## Ba$_{3}$Bi$_{2}$PtRh (Pmma, no. 51), neutral Pt vacancy defect ($\mathrm{Vac_{Pt}}$), Pt-rich
ML-r2SCAN meta-GGA results
formation energy: 1.10 eV

## GaIn$_{3}$N$_{4}$ (Aea2, no. 41), neutral N vacancy defect ($\mathrm{Vac_{N}}$), N-rich
ML-r2SCAN meta-GGA results
formation energy: 0.57 eV

## Ta33PSi14 (F222), neutral Ta vacancy, Ta-rich
ML-r2SCAN meta-GGA results
formation energy: 0.65 eV

## SrGa$_{2}$O$_{4}$ (Pnma, no. 62), neutral Sr vacancy defect ($\mathrm{Vac_{Sr}}$), Sr-rich
ML-r2SCAN meta-GGA results
formation energy: 8.02 eV

## MnRuO$_{4}$ (I4$_{1}$md, no. 109), neutral Ru vacancy defect ($\mathrm{Vac_{Ru}}$), Ru-rich
ML-r2SCAN meta-GGA results
formation energy: 4.99 eV

## Zr$_{8}$B$_{2}$N (C2/m, no. 12), neutral N vacancy defect ($\mathrm{Vac_{N}}$), N-rich
ML-r2SCAN meta-GGA results
formation energy: 4.27 eV

## Rb$_{2}$Nb$_{2}$WSeO$_{12}$ (C2/m, no. 12), neutral O vacancy defect ($\mathrm{Vac_{O}}$), O-rich
ML-r2SCAN meta-GGA results
formation energy: 1.56 eV

## Hf3PbO8 (P-1), neutral Hf vacancy, Hf-rich
ML-r2SCAN meta-GGA results
formation energy: 14.95 eV

## Sc2Mg3Tl3 (P4/mmm), neutral Tl vacancy, Tl-rich
ML-r2SCAN meta-GGA results
formation energy: 1.10 eV

## ScGeNbO$_{6}$ (P$\bar{1}$, no. 2), neutral O vacancy defect ($\mathrm{Vac_{O}}$), O-rich
ML-r2SCAN meta-GGA results
formation energy: 4.33 eV

## CuAs2F8 (C2/m), neutral Cu vacancy, Cu-rich
ML-r2SCAN+U results
formation energy: 4.59 eV

## C$_{24}$H$_{19}$NO$_{5}$S (P1, no. 1), neutral H vacancy defect ($\mathrm{Vac_{H}}$), H-rich
ML-r2SCAN+rVV10 results
formation energy: 1.72 eV

## LaMg2Ga2 (I4/mmm), neutral Mg vacancy, Mg-rich
ML-r2SCAN meta-GGA results
formation energy: 1.46 eV

## Y2ScZrO5N (P-6m2), neutral O vacancy, O-rich
ML-r2SCAN meta-GGA results
formation energy: 6.32 eV

## LiY7Ir16O48 (Cm), neutral O vacancy, O-rich
ML-r2SCAN meta-GGA results
formation energy: 1.19 eV

## cubic NiRh$_{2}$O$_{4}$, neutral O vacancy defect ($\mathrm{Vac_{O}}$), O-rich
ML-r2SCAN meta-GGA results
formation energy: 3.24 eV

## MgRhO$_{3}$ (Pnma, no. 62), neutral O vacancy defect ($\mathrm{Vac_{O}}$), O-rich
ML-r2SCAN meta-GGA results
formation energy: 2.70 eV

## Rb$_{6}$Mg$_{6}$Si$_{2}$Ge$_{4}$O$_{21}$ (P2$_{1}$, no. 4), neutral O vacancy defect ($\mathrm{Vac_{O}}$), O-rich
ML-r2SCAN+U results
formation energy: 3.79 eV

## As$_{2}$MoHf$_{3}$O$_{12}$ (Pnma, no. 62), neutral O vacancy defect ($\mathrm{Vac_{O}}$), O-rich
ML-r2SCAN+rVV10 results
formation energy: 3.71 eV

## AgGa2AsSe2 (Cc), neutral Se vacancy, Se-rich
ML-r2SCAN meta-GGA results
formation energy: 2.21 eV

## Ni3Pd5Te (C2/m), neutral Ni vacancy, Ni-rich
ML-r2SCAN meta-GGA results
formation energy: 0.55 eV

## Li$_{4}$Y$_{8}$Mg$_{3}$NiO$_{24}$ (P2$_{1}$/c, no. 14), neutral O vacancy defect ($\mathrm{Vac_{O}}$), O-rich
ML-r2SCAN meta-GGA results
formation energy: 0.68 eV

## Sr4Sc2O6Te (I4/mmm), neutral Sr vacancy, Sr-rich
ML-r2SCAN meta-GGA results
formation energy: 5.70 eV

## Hf12N13 (P31m), neutral N vacancy, N-rich
ML-r2SCAN meta-GGA results
formation energy: 3.30 eV

## Ba2Mo3As3 (P-6m2), neutral Ba vacancy, Ba-rich
ML-r2SCAN meta-GGA results
formation energy: 2.53 eV

## BaCaPd (P21/m), neutral Ca vacancy, Ca-rich
ML-r2SCAN meta-GGA results
formation energy: 1.43 eV

## Ga27Sb26N (P1), neutral Ga vacancy, Ga-rich
ML-r2SCAN meta-GGA results
formation energy: 1.49 eV

## NaPr2(CN2)2F3 (C2/c), neutral F vacancy, F-rich
ML-r2SCAN meta-GGA results
formation energy: 6.58 eV

## KNa11BiNb3S16 (P1), neutral S vacancy, S-rich
ML-r2SCAN meta-GGA results
formation energy: 0.51 eV

## Cr$_{2}$Fe$_{4}$BiAs$_{2}$P$_{6}$ (P1, no. 1), neutral P vacancy defect ($\mathrm{Vac_{P}}$), P-rich
ML-r2SCAN meta-GGA results
formation energy: 1.94 eV

## AgGaSe$_{2}$ (I$\bar{4}$2d, no. 122), neutral Ga vacancy defect ($\mathrm{Vac_{Ga}}$), Ga-rich
ML-r2SCAN+rVV10 results
formation energy: 3.72 eV

## Sr$_{2}$Sc$_{2}$CuAg$_{2}$Au (P4/mmm, no. 123), neutral Cu vacancy defect ($\mathrm{Vac_{Cu}}$), Cu-rich
ML-r2SCAN+rVV10 results
formation energy: 0.58 eV